ML-r2SCAN meta-GGA predicts that LiBaHf2F11 (I4/m) (at 300 K) has a lattice thermal diffusivity of 0.70 mm²/s.